Estimates, from a fitted model

For each compound: ML-estimated elastic stiffness constant C11 [GPa]; ML-estimated incompressibility [gigapascals]; ML-estimated volume per atom [Å^3]; ML-estimated Debye temperature θ_D [K]
Mn0.96Cd0.04O2: 280, 170, 9.97, 590
Li4ErMn: 35, 24, 21.6, 230
Pr6Ba: 38, 23, 37.7, 130
Ge0.85Sn0.15: 110, 71, 24.1, 320
Fe0.4Cr0.6: 260, 190, 11.71, 520
Tm0.96Te0.6S0.4: 140, 80, 24.8, 220
Y1.94Cu0.06O3: 230, 150, 14.65, 490
P4/mbm Mn1.55Fe0.6Ir5B2: 360, 270, 12.32, 300
Sn0.05Al0.95: 110, 75, 17.32, 410
P4/mmm CuHg2: 100, 60, 18.99, 140
HNO3: 24, 14, 10.73, 280
PtNiBr6: 36, 24, 26.1, 160
Li0.08Co0.92O: 270, 170, 9.57, 510
Pr9ZrIn3O15: 180, 110, 16.92, 330
CaGeN2: 270, 130, 13.22, 510
Rb2.92Cs0.08As: 21, 14, 42.2, 130
BPd: 270, 210, 10.32, 370
ZnMnTiRb2F10: 100, 55, 14.66, 330
R3m Tl3SbSe3: 31, 19, 29.5, 110
SrNiCl4: 51, 31, 24.0, 220
iron(III) sulfide: 90, 62, 15.86, 380
MnCu2Ge: 120, 110, 13.02, 260
Au2Ni2NbC: 270, 200, 13.21, 270
CaNaSb: 61, 33, 29.2, 270